Neural-network predictions for known or invented materials

Task: estimate the ML-r2SCAN+rVV10 result for P212121 KAs(001) on Fm-3m CaS(100) (remark: this method failed a lab check).
Answer: work per unit area to separate the interface into two free surfaces 0.29 J/m^2

Task: estimate the ML-r2SCAN+rVV10 result for Fm-3m CaTe(100) on P2/c ScTaO4(11-1) (remark: this method failed a lab check).
Answer: work per unit area to separate the interface into two free surfaces 0.66 J/m^2

Task: estimate the ML-r2SCAN+rVV10 result for Pm-3m Ti3AlN(100) on R-3 CaSnO3(01-12) (remark: this method failed a lab check).
Answer: work per unit area to separate the interface into two free surfaces 2.77 J/m^2

Q: What does ML-r2SCAN+rVV10 give for HfB2(11-20) grown on V2GaC(0001), coincidence cell 2 (remark: this method failed a lab check)?
A: The work per unit area to separate the interface into two free surfaces is 5.26 J/m^2.

Task: estimate the ML-r2SCAN+rVV10 result for tetragonal MoO2(001) grown on AlGaN2(010) [wurtzite (10-10)] (remark: this method failed a lab check).
Answer: work per unit area to separate the interface into two free surfaces 1.93 J/m^2

Q: What does ML-r2SCAN+rVV10 give for ZnTe(111)A grown on Ag2BaGeSe4(010) [I222], coincidence cell 2 (remark: this method failed a lab check)?
A: The work per unit area to separate the interface into two free surfaces is 0.57 J/m^2.

Q: What does ML-r2SCAN+rVV10 give for Hf5Si3(0001) grown on MgCl2(0001) (remark: this method failed a lab check)?
A: The work per unit area to separate the interface into two free surfaces is 0.38 J/m^2.

Q: What does ML-r2SCAN+rVV10 give for Im-3m W(110) on Fm-3m CaS(100) (remark: this method failed a lab check)?
A: The work per unit area to separate the interface into two free surfaces is 1.23 J/m^2.

Q: What does ML-r2SCAN+rVV10 give for LaMg2(100) grown on BaHCl(001) (remark: this method failed a lab check)?
A: The work per unit area to separate the interface into two free surfaces is 0.44 J/m^2.

Q: What does ML-r2SCAN+rVV10 give for Cu(111) grown on BaBiO3(10-1) (remark: this method failed a lab check)?
A: The work per unit area to separate the interface into two free surfaces is 1.73 J/m^2.

Task: estimate the ML-r2SCAN+rVV10 result for PrCd(110) grown on SrRuO3(101) (remark: this method failed a lab check).
Answer: work per unit area to separate the interface into two free surfaces 4.06 J/m^2

Q: What does ML-r2SCAN+rVV10 give for ScPdSb(100) grown on HgCdTe2(100) [zincblende (110)] (remark: this method failed a lab check)?
A: The work per unit area to separate the interface into two free surfaces is 1.21 J/m^2.